Output of a DFT surrogate for real and hypothetical materials.

According to ML-r2SCAN+rVV10 and r2SCAN, Y2Te3 in Cc, no. 9 has a mean energy of the longitudinal polar phonons of 21.3 meV. At the ML-r2SCAN+rVV10 and r2SCAN level, Ba3BAsS7 in Pnma, no. 62 shows a mean energy of the longitudinal polar phonons of 21.9 meV.